# Output of a DFT surrogate for known or invented materials

monoclinic mercury beryllium telluride (Hg2BeTe3) [Cc, no. 9], Be vacancy (V(Be)), optimal growth conditions for forming the defect / ML-r2SCAN with HSE06 band edges (remark: further charges may be stable) / formation energy for EF in the middle of the band gap: 0.41 eV
monoclinic yttrium oxyfluoride [P21/c, no. 14], Mg at the Y position (Mg(Y)), optimal growth conditions for forming the defect / ML-r2SCAN with HSE06 band edges (remark: further charges may be stable) / formation energy for EF in the middle of the band gap: 0.52 eV
tetragonal CaMg3SiN4 [I41/a, no. 88], Tm at the Ca position (Tm(Ca)), optimal growth conditions for forming the defect / ML-r2SCAN with HSE06 band edges (remark: further charges may be stable) / formation energy for EF in the middle of the band gap: 0.11 eV
hexagonal strontium tantalum titanium oxide (Sr3Ta6Ti4O26) [P-62m, no. 189], Ta on the Ti site (Ta(Ti)), optimal growth conditions for forming the defect / ML-r2SCAN with HSE06 band edges (remark: further charges may be stable) / formation energy for EF in the middle of the band gap: -1.70 eV
orthorhombic Rb2PdTeS [Imm2, no. 44], Sb at the Te position (Sb(Te)), optimal growth conditions for forming the defect / ML-r2SCAN+rVV10 with HSE06 band edges (remark: further charges may be stable) / formation energy for EF in the middle of the band gap: 0.90 eV
tetragonal silver cadmium aluminum telluride (AgCd2AlTe4) [I-42m, no. 121], As at the Te position (As(Te)), optimal growth conditions for forming the defect / ML-r2SCAN+rVV10 with HSE06 band edges (remark: further charges may be stable) / formation energy for EF in the middle of the band gap: 0.69 eV
monoclinic calcium hafnium oxide (Ca2Hf3O8) [C2/m, no. 12], B interstitial defect (B(i)) / an ML model of the study of a defect (r2SCAN, against HSE06's band edges) (remark: further charges may be stable) / defect formation energy at mid-gap under the most favorable growth conditions: -0.54 eV
SnGe2S6 [C2/c], interstitial H / an ML model of the study of a defect (r2SCAN, against HSE06's band edges, with one trapped carrier's self-interaction removed) (remark: further charges may be stable) / defect formation energy at mid-gap under the most favorable growth conditions: 0.86 eV